Estimates for ideal, clean interfaces

compound & theory & remark & result \\
\hline
I-4 Ni3P(110) on Fm-3m Al(110) & ML-predicted r²SCAN+rVV10 & - & work of separation (WoS) 2.6 J/m^2 \\
monoclinic InNbO$_{4}$(110) on cubic K$_{3}$OI(100) & ML-predicted r²SCAN+rVV10 & - & work of separation (WoS) 1.61 J/m^2 \\
hexagonal Mo$_{2}$GaC(10$\bar{1}$2) on trigonal HfS$_{2}$(0001) & ML-predicted r²SCAN+rVV10 & this method failed a lab check: work of separation & work of separation (WoS) 1.06 J/m^2 \\
CuPd(110)/YB-terminated YB$_{2}$(11$\bar{2}$1) stack & ML-predicted r²SCAN+rVV10 & this method has passed no lab check, and failed one on pairs that react & interfacial cleavage energy 3.57 J/m^2 \\
cubic Si(110) on orthorhombic Ge$_{2}$ON$_{2}$(110) & ML-predicted r²SCAN+rVV10 & - & work of separation (WoS) 2.24 J/m^2 \\
hexagonal CuS(0001) on hexagonal NbB$_{2}$(11$\bar{2}$0) & ML-predicted r²SCAN+rVV10 & - & work of separation (WoS) 2.4 J/m^2 \\
cubic PdSb$_{2}$(111) on hexagonal TaSi$_{2}$(0001) & ML-predicted r²SCAN+rVV10 & - & work of separation (WoS) 3.01 J/m^2 \\
cubic YMg(100) on orthorhombic Sr$_{2}$In$_{2}$O$_{5}$(100) & ML-predicted r²SCAN+rVV10 & this method failed a lab check: work of separation & work of separation (WoS) 4.37 J/m^2 \\
hexagonal Co(0001) on orthorhombic YScO$_{3}$(100) & ML-predicted r²SCAN+rVV10 & this method failed a lab check: work of separation & work of separation (WoS) 1.49 J/m^2 \\
monoclinic Ta$_{6}$S(001) on hexagonal BN(0001) & ML-predicted r²SCAN+rVV10 & this method failed a lab check: work of separation & work of separation (WoS) 0.62 J/m^2 \\
cubic YAg(111) on orthorhombic Ba$_{5}$Sb$_{4}$(201) & ML-predicted r²SCAN+rVV10 & this method failed a lab check: work of separation & work of separation (WoS) 1.46 J/m^2 \\
Sn(100) on Al2O3(11−20) (corundum structure) & ML-predicted r²SCAN+rVV10 & this method failed a lab check: a work of adhesion's change between two substrates & interfacial cleavage energy 0.57 J/m^2 \\
tetragonal RuO$_{2}$(100) on cubic Al(110) & ML-predicted r²SCAN+rVV10 & - & work of separation (WoS) 5.46 J/m^2 \\
hexagonal Na$_{3}$P(10$\bar{1}$0) on rhombohedral CdCl$_{2}$(0001) & ML-predicted r²SCAN+rVV10 & - & work of separation (WoS) 0.25 J/m^2 \\
monoclinic Ni$_{3}$Sn$_{4}$(001) on cubic Na(110) & ML-predicted r²SCAN+rVV10 & - & work of separation (WoS) 1.14 J/m^2 \\
rhombohedral HgIn(01$\bar{1}$2) on trigonal SrSb$_{2}$O$_{6}$(11$\bar{2}$0) & ML-predicted r²SCAN+rVV10 & this method failed a lab check: work of separation & work of separation (WoS) 1.16 J/m^2 \\